Properties predicted by machine learning for known or invented materials (not first-principles results).

With ML-hybrid DFT (HSE06), we obtain for the point defect Ge(Se) in Na2GeOSe2 (space group Cmc2_1) (remark: further charges may be stable) a (0/-) CTL above the VBM of 2.11 eV. Calculations on amorphous Ta59B41 oxide with ML-DFT (r2SCAN) (remark: a learned potential made the glass) yield a DC dielectric constant of 12.2. With ML-HSE06 + SOC, we obtain for In0.5625Al0.4375P/Hg0.5Cd0.375Mg0.125S0.5625Te0.4375 on ZnSe(001) (remark: this method failed a lab check) a VBO (In0.5625Al0.4375P − Hg0.5Cd0.375Mg0.125S0.5625Te0.4375) of -0.65 eV. With ML-r2SCAN+rVV10, we obtain for the neutral point defect Vac(As) in Y2SnAs (space group R-3m) (As-rich conditions) a defect formation enthalpy ΔHf of 4.24 eV. Calculations on Ge24H12 (space group P2_1/c) with ML-r2SCAN+rVV10 yield an effective mass of electrons of 0.222 m₀. Calculations on non-crystalline Te0.52Si0.4Al0.08 with ML-r2SCAN with HSE06's shift (remark: a learned potential made the glass; this method failed a lab check) yield a predicted Tauc gap energy ET of 1.23 eV. Calculations on K2Cr2Os2PtO14 (space group P6_422) with ML-DFT (r2SCAN) yield an electronic contribution to the dielectric constant from r2SCAN of 8.4. Calculations on Ge7InS2 (space group I4/mmm) with ML-DFT (r2SCAN) yield a plasma frequency of 3.37 eV. Calculations on Fm-3m YSe(100) on P63mc AlN(10-10) with ML-r2SCAN+rVV10 with HSE06 band edges (remark: this method failed a lab check) yield an n-type SBH of 2.11 eV. With ML-r2SCAN with HSE06 band edges, we obtain for the point defect S(O) in PtP2O6 (space group Pmna) (remark: further charges may be stable) a (+/0) CTL above the VBM of 0.45 eV. Calculations on RbCuAu2S2 (space group C2/m) with ML-r2SCAN+rVV10 yield a shear modulus of 8.4 GPa. With ML-HSE06 with spin-orbit coupling where it matters, we obtain for Bi2Te2Se (space group R-3m) an effective mass of electrons of 0.121 m₀.